Calculated results with some random noise added

approximate r2SCAN gives V_O-mediated N_O diffusion in Al₂O₃ (aluminum(III) oxide) [C2/m] (θ-phase, q = -1) (remark: At the highest saddle the closed shell isn't the lowest electronic state) a migration barrier (along [0 1 0]) of 4.35 eV.